Values estimated by a neural network:

| crystal | space group | case | functional | remark | result |
|---|---|---|---|---|---|
| a-Si0.64Sr0.21Ta0.15OxNy (N/(N+O) = 0.35) | - | - | an ML model of a learned potential | - | density 4.00 g/cm³ |
| junction between β-Al1.5In0.25Ga0.25O3 and β-AlIn0.25Ga0.75O3 on a (−201) β-Lu0.75In0.25GaO3 substrate | - | - | an ML model of a dielectric-dependent hybrid + SOC | this method failed a lab check | hole barrier from the first layer into the second -0.13 eV |
| BePt3O4 | Cmmm | - | ML-DFT (r2SCAN) | - | shear modulus 57 GPa |
| Zr(0001) on La2SiO5(−101) (X1 oxyorthosilicate structure) | - | - | ML-r2SCAN+rVV10 with HSE06 band edges | - | electron barrier 1.72 eV |
| Ti2Pd on Ge(110) | - | - | ML-r2SCAN with HSE06 band edges | this method failed a lab check | electron barrier 0.50 eV |
| I41md NbAs(001) on 4H SiC(0001)A | - | - | ML-r2SCAN+rVV10 with HSE06 band edges | this method failed a lab check | electron barrier 1.63 eV |
| YMoN2 | C2/m | - | ML-hybrid DFT (HSE06) | - | estimated band gap 0.25 eV |
| Al2AmS4 | Cccm | Am migration by the vacancy mechanism, charge: 1, path: the easiest | ML-HSE06 on a learned potential's paths | - | migration barrier 1.68 eV |
| Ti4Ni2Zn5 | P2/m | - | ML-DFT (r2SCAN) | - | bulk modulus 121 GPa |
| junction between AlGaAs (Al fraction 0.125) and InP on a (001) GaAs substrate | - | - | ML-HSE06 + SOC | this method failed a lab check | hole barrier from the first layer into the second 0.22 eV |
| AuAl2 contact to 4H-SiC(0001) | - | - | ML-r2SCAN with HSE06 band edges | this method failed a lab check | electron barrier 1.57 eV |
| C6H8Cl2N2S2Zn | Pc, No. 7 | - | ML-hybrid DFT (HSE06) | - | estimated band gap 4.73 eV |
| ordered Sr1.5Ca1.5B2O6(10-10) | P31c, No. 159 | from the bulk band edges | ML-DFT (r2SCAN) | - | ionization energy 5.05 eV |
| O14H14As2S3 | P-1, No. 2 | - | ML-r2SCAN+rVV10 | - | estimated band gap 4.54 eV |
| P63/mmc Co(10-11) on F-43m BN(110) | - | - | ML-r2SCAN+rVV10 with HSE06 band edges | this method failed a lab check | electron barrier 3.07 eV |
| Rh2Sn on 6H-SiC(0001) | - | - | ML-r2SCAN with HSE06 band edges | this method failed a lab check | electron barrier 1.19 eV |
| MoS2 (molybdenum disulphide) | R3m, No. 160 | tantalum on the molybdenum site | ML-r2SCAN+rVV10 with HSE06 band edges | further charges may be stable | transition level above valence band (0/-1) 0.07 eV |
| amorphous Ta0.9La0.1O2.4 on Ge | - | - | ML-r2SCAN with hybrid band edges | a learned potential made the glass; this method failed a lab check | electron barrier 1.73 eV |
| InSbS | Cm, No. 8 | - | ML-r2SCAN+rVV10 | - | estimated band gap 1.07 eV |
| monolayer WSi2N4 on RhTe2 | - | - | ML-r2SCAN+rVV10 with HSE06 band edges | this method failed a lab check | electron barrier 2.03 eV |
| Sn6Te3Se2S | C2/m | - | ML-r2SCAN+rVV10 | - | bulk modulus 49.1 GPa |
| NdLiS2 | P3121, No. 152 | sulfur vacancy defect, under the most favorable growth conditions for the defect | ML-r2SCAN with HSE06 band edges | further charges may be stable | formation energy with Fermi level in mid gap 0.01 eV |
| crystalline Ti3YN4 deposited on amorphous Al2O3 | - | - | ML-DFT (r2SCAN) | a learned potential made the glass; this method failed a lab check | effective work function 3.22 eV |
| Ti3SbO8 | Pc, No. 7 | - | ML-r2SCAN+U | - | mean electron mass 3.1 m_e |